Properties predicted by machine learning for real and hypothetical materials (not calculations):

With ML-r²SCAN on a learned potential's paths, we obtain for Zr diffusion via vacancies in Sr5Zr15Sc9Al4In3 in P3m1, No. 156 (path: the easiest) a diffusion barrier of 1.1 eV. Calculations on Ca9ScGa4O14 in Immm, No. 71 with ML-DFT-r2SCAN yield an E_f of -2.8 eV per atom. With ML-r²SCAN+rVV10, we obtain for CuPd in R-3m, No. 166 an E_f of -0.1 eV per atom. Calculations on LaIn4O5(OH)Cl4 in P2_1/m, No. 11 with ML-optB86b-vdW yield an estimated bandgap energy of 2.0 eV. With ML-r²SCAN+D3, we obtain for amorphous Ge16Ga13Te59Se12 (remark: a learned potential made the glass) a formation energy E_f of -0.1 eV per atom. With ML-r²SCAN+rVV10, we obtain for ZnIn2SnO6 in Pcca, No. 54 a hole effective mass m_p* of 4 m0. With ML-r²SCAN+U+rVV10, we obtain for SnMo(PO4)2 in C2/m, No. 12 an estimated bandgap energy of 1.5 eV. With an ML model of a learned potential, we obtain for amorphous Si47La32Y21 oxynitride with 6% N a ρ of 4.5 g/cm³.